Approximate values: calculated results with some random noise added.

With the approximate dielectric-dependent hybrid + spin-orbit coupling functional, the conduction band offset (Sr0.5Pb0.5HfO3 relative to La0.5Bi0.5Ga0.25Sc0.75O3) for La0.5Bi0.5Ga0.25Sc0.75O3/Sr0.5Pb0.5HfO3, (001) orientation, at the in-plane lattice constant of La0.5Bi0.5Ga0.25Sc0.75O3 (remark: this method failed a lab check: barrier for electrons) works out to -0.20 eV.
Approximate DFT-HSE06 predicts the donor ionization energy (0/+) for a defect pair of a substitutional Ti impurity at the Mg site and a vacancy on the O sublattice (Ti_Mg–V_O) in magnesium oxide to be about 2.4 eV.
Within the approximate r2SCAN+rVV10 approximation, the work of separation W_sep for P-3m1 TiS2(0001) on P63mc MgTe(10-10) takes the value about 0.6 J m-2.
The table lists the approximate r2SCAN+rVV10 with HSE06 band edges conduction band offset (HfS2 relative to BiTeCl) for the 2D heterostructure HfS2/BiTeCl as -0.2 eV.
This section concerns a defect pair of a substitutional Al impurity at the Hf site and a substitutional Sr impurity at the Hf site (Al_Hf–Sr_Hf) in monoclinic ordered Hf0.5Zr0.5O2 (Pc, monoclinic, modeled as an ordered alloy), whose binding energy of the complex (Al_Hf′ + Sr_Hf′′ ⇌ (Al_Hf-Sr_Hf)′′′, positive = bound) in approximate DFT-r2SCAN is 0.22 eV.
With approximate r2SCAN+rVV10 with HSE06 band edges, the p-type barrier height for P6422 TaSi2(0001) on Cmc21 Ag5SbS4(110) (remark: this method failed a lab check: a barrier's change between two metals on one substrate) is about 1.33 eV.
Based on approximate HSE06 + spin-orbit coupling, the valence band offset (In0.375Al0.625As0.5625P0.4375 relative to In0.25Al0.75P) for In0.375Al0.625As0.5625P0.4375/InAlP (25% In), (001) orientation, at the in-plane lattice constant of GaAs is estimated at 0.41 eV.
For a system consisting of a Σ7(123) grain boundary in Cu with C at interstitial site 2, the approximate LDA (VASP, on a learned potential's structure) segregation energy per defect is about -1.24 eV.
Within the approximate r2SCAN (VASP, relaxed) approximation, the n-SBH change for Ga for Si in plane 3 (site 1, with 4 Si as neighbours) at a contact of amorphous Ti0.50Si0.50 on Si, sample 9 takes the value 0.15 eV.
The approximate DFT-r2SCAN value of the ΔE relative to the closest pair (lowest found, q = +2, d = 3.73 Å) for a defect pair of a substitutional Zn impurity at the Ga site and a vacancy on the N sublattice (Zn_Ga–V_N) in gallium nitride is about 0.74 eV.
For the E(-/+) - E_VBM of a defect pair of interstitial H and an O interstitial (H_i–O_i) in monoclinic zirconia (P21/c, monoclinic), approximate DFT-r2SCAN yields about 1.51 eV.
